Estimates for ideal, clean interfaces

Zn(0001) on a ZrO2-terminated cubic perovskite-type BaZrO₃(001) substrate by ML-predicted r²SCAN+rVV10 (remark: this method failed a lab check: a work of adhesion's change between two substrates) → ideal work of separation (W_sep) 0.74 J m⁻²
trigonal Sb₂Te(0001)/orthorhombic Cu₃Ge(100) junction by ML-predicted r²SCAN+rVV10 → separation work 1.02 J m⁻²
hexagonal Sr(0001)/cubic K₂O(111) junction by ML-predicted r²SCAN+rVV10 (remark: this method failed a lab check: work of separation) → separation work 0.53 J m⁻²
P6/mmm BaAg5(0001) on Fm-3m Co2FeAl(110) by ML-predicted r²SCAN+rVV10 → separation work 2.46 J m⁻²
Im-3m K(100) on Fd-3m NdPt2(110) by ML-predicted r²SCAN+rVV10 → separation work 1.14 J m⁻²
cubic Fe(100)/rhombohedral B(112̄0) junction by ML-predicted r²SCAN+rVV10 (remark: this method failed a lab check: work of separation) → separation work 3.8 J m⁻²
NaCl-type ThGe(100)/tetragonal Sr₄As₂O(001) junction by ML-predicted r²SCAN+rVV10 (remark: this method failed a lab check: work of separation) → separation work 0.71 J m⁻²
tetragonal ZrSiS(001)/orthorhombic BaGeO₃(001) junction by ML-predicted r²SCAN+rVV10 (remark: this method failed a lab check: work of separation) → separation work 0.49 J m⁻²